Rough figures, taken from calculations and perturbed at random.

When the AuSn$_{4}$(010)/tetragonal BaTiO$_{3}$(100) interface (remark: this method failed a lab check: a barrier's change between two metals on one substrate) is treated with approximate r2SCAN+rVV10 with HSE06 band edges, the electron barrier is 0.3 eV.
Approximate r2SCAN with HSE06 band edges puts the electron barrier for a CoGa$_{3}$ contact on β-Ga$_{2}$O$_{3}$(001) (remark: this method failed its lab check) at 1.06 eV.
With approximate r2SCAN+rVV10 with HSE06 band edges, the electron barrier for the h-BN monolayer/WSi$_{2}$(110) interface is 2.68 eV.
Our approximate r2SCAN+rVV10 with HSE06 band edges estimate of the electron barrier for the WSSe monolayer (Se side down)/Cu(110) interface (remark: this method failed a lab check: a barrier's change between two contacts, against spectra) is about 1.43 eV.
Entry for a HfGe$_{2}$ contact on ZnTe(001) (remark: this method failed a lab check: a barrier's change between two contacts on one III–V crystal; this method failed a lab check: a barrier's change between two nitrides or other such compounds on Si or Ge): approximate r2SCAN with HSE06 band edges electron barrier = 0.87 eV.
The approximate r2SCAN with HSE06 band edges result for the electron barrier of a PdSn$_{4}$ contact on InAlP$_{2}$(001) (remark: this method failed its lab check) is 1.4 eV.
The approximate r2SCAN+rVV10 with HSE06 band edges number for the electron barrier of Re(0001) deposited on β-gallia-structured Ga$_{2}$O$_{3}$(010) is 1.11 eV.
For reference, the approximate r2SCAN with HSE06 band edges electron barrier for a NbIr$_{3}$ contact on Ge(001) (remark: this method failed its lab check) is about 0.57 eV.
Evaluating the electron barrier for Ir on AlP(001) (remark: this method failed a lab check: a barrier's change between two contacts on one III–V crystal; this method failed a lab check: a barrier's change between two nitrides or other such compounds on Si or Ge) with approximate r2SCAN with HSE06 band edges gives about 0.17 eV.
We report the approximate r2SCAN+rVV10 with HSE06 band edges electron barrier for the Ti$_{3}$SiC$_{2}$(0001)/hexagonal CdS(10$\bar{1}$0) interface (remark: this method failed a lab check: a barrier's change between two metals on one substrate) as about 0.97 eV.
The approximate r2SCAN+rVV10 with HSE06 band edges result for the electron barrier of the GeSe monolayer/MoSi$_{2}$(110) interface (remark: this method failed a lab check: a barrier's change between two contacts, against spectra) is about 0.80 eV.
Approximate r2SCAN with HSE06 band edges predicts the electron barrier for a Rh$_{2}$P contact on diamond(110) (remark: this method failed its lab check) to be about 4.11 eV.
Note on a RhGa contact on c-BN(110) (remark: this method failed its lab check): electron barrier with approximate r2SCAN with HSE06 band edges is 2.7 eV.
Method: approximate r2SCAN+rVV10 with HSE06 band edges; property: electron barrier; structure: Ni(111) deposited on brookite-structured TiO$_{2}$(110); value: 0.5 eV.
The approximate r2SCAN+rVV10 with HSE06 band edges functional places the electron barrier for Cu(111) deposited on Y$_{2}$Si$_{2}$O$_{7}$(110) at 3.01 eV.
If approximate r2SCAN with HSE06 band edges is used for a RhGa contact on AlN(0001) (remark: this method failed its lab check), the resulting electron barrier is 2.17 eV.
